ML estimates for materials that may not exist (not simulated directly)

Q: What does ML-r²SCAN+rVV10 with HSE06 band edges give for the I4₁/amd BaCu₂O₂(001)/Cmce Bi₂TeO₆(010) heterojunction?
A: The valence band offset Ev(BaCu₂O₂) − Ev(Bi₂TeO₆) is 1.49 eV.

Task: estimate the ML model of a dielectric-dependent hybrid with spin–orbit coupling result for the LaScO₃/YInO₃ heterojunction, pseudomorphic on KTa₀.₇₅Nb₀.₂₅O₃(001) (remark: this method failed a lab check).
Answer: conduction band offset Ec(YInO₃) − Ec(LaScO₃) -1.30 eV

Task: estimate the ML-r²SCAN+U and HSE06 result for CdBiLaBaO₆ (P1, no. 1).
Answer: εs 20.4

Task: estimate the ML-r²SCAN+rVV10 with HSE06 band edges result for NiSi₂(111)/1L-WSSe (Se side down) (remark: this method failed a lab check).
Answer: Schottky barrier Φn 1.13 eV

Q: What does ML-HSE06 with spin-orbit coupling where it matters, over all directions give for NaCaAsO4 (Pnma) (carriers: electrons)?
A: The conduction-band effective mass is 0.48 mₑ.

Q: What does ML-r²SCAN+rVV10 give for CoGe4PH12S2N (Cc) (remark: without LO-TO splitting)?
A: The highest Γ-point phonon frequency is 3186 cm^-1.

Task: estimate the ML-r²SCAN+rVV10 result for monolayer ZrNCl on HfTe2.
Answer: work of adhesion W_adh for rigid separation 0.20 J m-2

Task: estimate the ML-r²SCAN+rVV10 result for monolayer BiOBr on Pd(111).
Answer: work of adhesion W_adh for rigid separation 0.65 J m-2

Q: What does ML-HSE06 with spin–orbit coupling give for Si0.34375Ge0.65625/Si0.75Ge0.25 on Si(001) (remark: this method failed a lab check)?
A: The conduction band offset Ec(Si₀.₇₅Ge₀.₂₅) − Ec(Si₀.₃₄₃₇₅Ge₀.₆₅₆₂₅) is -0.16 eV.

Q: What does ML-r2SCAN give for IrMo on an a-HfO₂ substrate, with 4.5 O/nm² at the interface (remark: a learned potential made the glass; this method failed a lab check)?
A: The effective workfunction Φ_eff is 4.75 eV.

Q: What does ML-r²SCAN with HSE06 band edges give for ZrBi in contact with InGaAs₂(001) (remark: this method failed a lab check)?
A: The Schottky barrier Φn is -0.27 eV.

Task: estimate the ML-r²SCAN+rVV10 with HSE06 band edges result for the F4̄3m InP(110)/R3̄c AlF₃(0001) heterojunction.
Answer: valence band offset Ev(InP) − Ev(AlF₃) 6.15 eV

Task: estimate the ML-r2SCAN result for the (112) surface of Mn₂₄Si₇GeRh₈ (P4̄, no. 81).
Answer: surface formation energy 1.76 J m-2

Task: estimate the ML-r2SCAN result for IrGdH₆ (P6̄2m, no. 189).
Answer: modulus of rigidity (G) 42.6 GPa

Task: estimate the ML-r2SCAN result for the (112̄6) surface of Ti₇Mg₂O₁₆ (R3̄, no. 148).
Answer: surface formation energy 1.08 J m-2

Q: What does ML-r²SCAN+rVV10 give for P2₁/c ZrO₂(110) deposited on Fd3̄m N(110) (remark: this method failed a lab check)?
A: The work of separation is 0.85 J m-2.

Q: What does ML-r2SCAN give for Sc₂N₄Te (Pbcn, no. 60)?
A: The formation energy is -0.94 eV atom⁻¹.

Task: estimate the ML-r²SCAN+U result for PaCoNaO₄ (Imma, no. 74).
Answer: modulus of rigidity (G) 32.7 GPa

Task: estimate the ML-HSE06 result for the (100) surface of C₁₂H₁₀ClNO₂Ru (P1̄, no. 2) (from the bulk band edges).
Answer: ionization energy 6.05 eV

Q: What does an ML model of a dielectric-dependent hybrid with spin–orbit coupling give for the β-(Al₀.₁₂₅Ga₀.₈₇₅)₂O₃/β-Al₀.₂₅In₀.₅Ga₁.₂₅O₃ heterojunction, pseudomorphic on β-Ga₂O₃(001) (remark: this method failed a lab check)?
A: The conduction band offset Ec(β-Al₀.₂₅In₀.₅Ga₁.₂₅O₃) − Ec(β-Al₀.₂₅Ga₁.₇₅O₃) is -0.39 eV.

Q: What does ML-r2SCAN give for GaAuAgCu (F4̄3m, no. 216)?
A: The bulk modulus K is 129 GPa.

Q: What does ML-r²SCAN with HSE06 band edges give for Zr₃Au in contact with InAs(001) (remark: this method failed a lab check)?
A: The Schottky barrier Φn is -0.47 eV.

Q: What does ML-r²SCAN+rVV10 give for the (001) surface of CeGe₂O₆ (C2/c, no. 15)?
A: The ionization energy is 7.78 eV.

Task: estimate the ML-HSE06 result for a H interstitial defect (Hᵢ) in MgBaGe (Pnma, no. 62) (remark: further charges may be stable).
Answer: (0/-1) CTL above the VBM 0.11 eV